ML estimates:

orthorhombic Ra₄Ta₂Nb₂Bi₂O₁₇ (Ima2, No. 46) by ML-r2SCAN meta-GGA → estimated band gap 2.70 eV
Rh₃Al/amorphous HfSiO₄ gate stack by ML-r2SCAN meta-GGA (remark: a learned potential made the glass) → unrelaxed work of separation 1.18 J/m²
amorphous SiO₂/HfO₂ gate stack with 75% U–25% La oxide dipole layer by ML-r2SCAN meta-GGA (remark: a learned potential made the glass; this method failed a lab check; the HfO2 is largely crystalline) → threshold shift -0.266 V
CuCl2·2H2O (Pmna) by ML-r2SCAN+U → bulk modulus 24.1 GPa
amorphous La₀.₈Zr₀.₂O₁.₇ gate dielectric on single-layer MoS₂ by ML-r2SCAN with hybrid band edges (remark: a learned potential made the glass; this method failed a lab check) → electron barrier 3.66 eV
rhombohedral MgCdTe₂ (R3m, No. 160), substitutional Sb impurity at the Te site (SbTe) by ML-r2SCAN+rVV10 with HSE06 band edges (remark: further charges may be stable) → transition level above valence band (0/-1) 0.69 eV
cubic Ra₂TaMoO₆ (Fm3̄m, No. 225) by ML-r2SCAN+U+rVV10 → bulk modulus 174 GPa
Co₂Si contact to c-BN (001) by ML-r2SCAN meta-GGA → interface energy 4.23 J/m²
tetragonal Ti₃Sn₄Mo₂O₂₀ (P4/n, No. 85), (001)-oriented surface by ML-r2SCAN meta-GGA → ionization energy 8.05 eV
cubic CsBaAs (F4̄3m, No. 216) by ML-r2SCAN meta-GGA → estimated band gap 1.18 eV
TiN (001) bonded to SrMoO₃ (110) by ML-r2SCAN+rVV10 (remark: this method failed a lab check) → work of separation 1.71 J/m²
single-layer ZrNCl on a Cu (111) electrode by ML-r2SCAN+rVV10 with HSE06 band edges (remark: this method failed a lab check) → electron barrier 0.20 eV
Os (0001) bonded to La₂SiO₅ (100) by ML-r2SCAN+rVV10 with HSE06 band edges → electron barrier 3.06 eV
Ca3Ti32Ga21W8 (I4/mmm) by ML-r2SCAN meta-GGA → bulk modulus 123 GPa
trigonal Co₃Cr₁₀S₁₈ (P3̄, No. 147) by ML-HSE06 hybrid DFT → estimated band gap 0.66 eV
columbite-type cadmium metavanadate, substitutional Hf impurity at the vanadium site (Hf_V), in the growth that favours it most by ML-r2SCAN with HSE06 band edges (remark: further charges may be stable) → formation energy with Fermi level in mid gap 1.80 eV